Predictions of a model fitted to DFT (not first-principles results):

ML-DD-RSH-CAM gives the H<sub>i</sub> defect in strontium zinc oxide (SrZnO<sub>2</sub>) [No. 8] (remark: further charges may be stable) a (0/+) thermodynamic transition level above the valence band edge of 4.58 eV.
ML-r2SCAN with HSE06 band edges predicts that interstitial H in Mg2Mn3O8 [R-3m] (remark: further charges may be stable) has a (0/+) thermodynamic transition level above the valence band edge of 2.71 eV.
ML-r2SCAN with HSE06 band edges gives the O<sub>i</sub> defect in Cs<sub>2</sub>Li<sub>2</sub>GeO<sub>4</sub> [No. 72] (remark: further charges may be stable) a (0/+) thermodynamic transition level above the valence band edge of 0.91 eV.
ML-HSE06 predicts that the Cl<sub>O</sub> defect in ordered Ba<sub>0.25</sub>Sr<sub>0.75</sub>O [No. 65] (remark: further charges may be stable) has a (0/+) thermodynamic transition level above the valence band edge of 4.20 eV.
ML-DD-RSH-CAM gives the Li<sub>Cd</sub> defect in K<sub>6</sub>CdCl<sub>8</sub> [No. 225] (remark: further charges may be stable) a (0/+) thermodynamic transition level above the valence band edge of 1.81 eV.
ML-r2SCAN with HSE06 band edges gives the Fe<sub>Zn</sub> defect in Be<sub>6</sub>Zn<sub>2</sub>Ge<sub>5</sub>Te<sub>14</sub> [No. 198] (remark: further charges may be stable) a (0/+) thermodynamic transition level above the valence band edge of 0.14 eV.
ML-r2SCAN+rVV10 with HSE06 band edges gives Br on S's site in Mg3Te2S [Cc] (remark: further charges may be stable) a (0/+) thermodynamic transition level above the valence band edge of 3.13 eV.
ML-r2SCAN+rVV10 with HSE06 band edges predicts that interstitial Se in BaZnSe2 [I-42d] (remark: further charges may be stable) has a (0/+) thermodynamic transition level above the valence band edge of 0.27 eV.
ML-DD-RSH-CAM gives the Sb<sub>Sn</sub> defect in Sn<sub>7</sub>PoO<sub>16</sub> [No. 71] (remark: further charges may be stable) a (0/+) thermodynamic transition level above the valence band edge of 3.57 eV.
ML-r2SCAN with HSE06 band edges predicts that Mg on K's site in K6Si2O7 [P21/c] (remark: further charges may be stable) has a (0/+) thermodynamic transition level above the valence band edge of 4.92 eV.
ML-r2SCAN+rVV10 with HSE06 band edges predicts that Sr vacancy in Sr2LaYIn2S8 [P-1] (remark: further charges may be stable) has a (0/+) thermodynamic transition level above the valence band edge of 0.67 eV.
ML-r2SCAN with HSE06 band edges gives the W<sub>Ge</sub> defect in zinc metagermanate (ZnGeO<sub>3</sub>) [No. 161] (remark: further charges may be stable) a (0/+) thermodynamic transition level above the valence band edge of 3.46 eV.
ML-DD-RSH-CAM gives the F<sub>S</sub> defect in hafnium disulfide (HfS<sub>2</sub>) [No. 166] (remark: further charges may be stable) a (0/+) thermodynamic transition level above the valence band edge of 1.99 eV.
ML-HSE06 predicts that the Zn<sub>Ag</sub> defect in BaAgSb [No. 194] (remark: further charges may be stable) has a (0/+) thermodynamic transition level above the valence band edge of 0.47 eV.
ML-HSE06 gives vanadium on the Te site in In<sub>2</sub>SnTe<sub>4</sub> [No. 2] (remark: further charges may be stable) a (0/+) thermodynamic transition level above the valence band edge of 0.26 eV.
ML-DD-RSH-CAM gives the H<sub>i</sub> defect in Na<sub>3</sub>SbO<sub>3</sub> [No. 217] (remark: further charges may be stable) a (0/+) thermodynamic transition level above the valence band edge of 3.22 eV.
ML-r2SCAN with HSE06 band edges gives Sn on Bi's site in Bi6SnO8(AsO4)2 [C2] (remark: further charges may be stable) a (0/+) thermodynamic transition level above the valence band edge of 2.05 eV.
ML-HSE06 gives the Sn<sub>Ca</sub> defect in CaB<sub>2</sub>TeO<sub>6</sub> [No. 145] (remark: further charges may be stable) a (0/+) thermodynamic transition level above the valence band edge of 2.01 eV.
ML-r2SCAN with HSE06 band edges gives the Ag<sub>In</sub> defect in Ag<sub>2</sub>ScInO<sub>4</sub> [No. 164] (remark: further charges may be stable) a (0/+) thermodynamic transition level above the valence band edge of 0.48 eV.
ML-HSE06 gives Ti vacancy in Zr2TiN4 [C2/m] (remark: further charges may be stable) a (0/+) thermodynamic transition level above the valence band edge of 0.89 eV.
ML-r2SCAN with HSE06 band edges gives the V<sub>O</sub> defect in HInW<sub>2</sub>O<sub>8</sub> [No. 35] (remark: further charges may be stable) a (0/+) thermodynamic transition level above the valence band edge of 3.46 eV.
ML-DD-RSH-CAM gives the V<sub>Se</sub> defect in Ba<sub>2</sub>As<sub>2</sub>Se<sub>6</sub> [No. 14] (remark: further charges may be stable) a (0/+) thermodynamic transition level above the valence band edge of 0.49 eV.
ML-r2SCAN with HSE06 band edges predicts that the S<sub>As</sub> defect in aluminum arsenide (AlAs) [No. 186] (remark: further charges may be stable) has a (0/+) thermodynamic transition level above the valence band edge of 2.16 eV.
ML-r2SCAN+rVV10 with HSE06 band edges gives the Ca<sub>i</sub> defect in Ca<sub>5</sub>CdS<sub>6</sub> [No. 12] (remark: further charges may be stable) a (0/+) thermodynamic transition level above the valence band edge of 3.05 eV.
ML-DD-RSH-CAM predicts that the Mn<sub>Cu</sub> defect in cuprous aluminate (CuAlO<sub>2</sub>) [No. 166] (remark: further charges may be stable) has a (0/+) thermodynamic transition level above the valence band edge of 2.64 eV.
ML-HSE06 predicts that the Zn<sub>Cu</sub> defect in Cu<sub>2</sub>CdSnSe<sub>2</sub>S<sub>2</sub> [No. 42] (remark: further charges may be stable) has a (0/+) thermodynamic transition level above the valence band edge of 0.85 eV.
ML-r2SCAN+rVV10 with HSE06 band edges predicts that the N<sub>S</sub> defect in AuAsS<sub>4</sub> [No. 2] (remark: further charges may be stable) has a (0/+) thermodynamic transition level above the valence band edge of 0.49 eV.
ML-r2SCAN with HSE06 band edges predicts that the V<sub>N</sub> defect in Ca<sub>2</sub>Zr<sub>2</sub>BN<sub>5</sub> [No. 30] (remark: further charges may be stable) has a (0/+) thermodynamic transition level above the valence band edge of 1.78 eV.
ML-HSE06 gives the F<sub>S</sub> defect in scandium(III) sulfide (Sc<sub>2</sub>S<sub>3</sub>) [No. 70] (remark: further charges may be stable) a (0/+) thermodynamic transition level above the valence band edge of 2.00 eV.
ML-HSE06 gives the Ni<sub>Cu</sub> defect in Cu<sub>2</sub>HfTe<sub>3</sub> [No. 12] (remark: further charges may be stable) a (0/+) thermodynamic transition level above the valence band edge of 0.01 eV.
ML-r2SCAN+rVV10 with HSE06 band edges gives the V<sub>Se</sub> defect in InGeSe<sub>3</sub> [No. 12] (remark: further charges may be stable) a (0/+) thermodynamic transition level above the valence band edge of 0.37 eV.
ML-HSE06 gives As vacancy in IrAsP [P21/c] (remark: further charges may be stable) a (0/+) thermodynamic transition level above the valence band edge of 0.49 eV.